Estimated by a model fitted to DFT

* disilicon dinitride oxide (Si2N2O) (space group Cmc21), manganese atom occupying a silicon lattice site neighboring a native silicon interstitial: ML-DFT-HSE06 binding energy for Fermi energy at the conduction band edge (positive if bound) -1.02 eV
* germanium (Ge), lithium at an interstitial site neighboring oxygen at an interstitial site: ML-DFT-HSE06 binding energy for Li_i• + O_i× -> (Li_i-O_i)• (positive if bound) 0.38 eV